At the ML-r²SCAN level, HoInLa₄O₁₀ (P1̄) shows an elastic constant C44 of 56.2 GPa.
At the ML-r²SCAN level, Cs₂O₂Se₂U (C2/m) shows a summed IR intensity ΣI_IR of 2947 km/mol.